Output of a DFT surrogate for real and hypothetical materials (not simulated directly):

According to ML-r2SCAN, a neutral zinc vacancy in La3Au3Zn (#44) (Zn-rich) has a defect formation energy of 0.84 eV.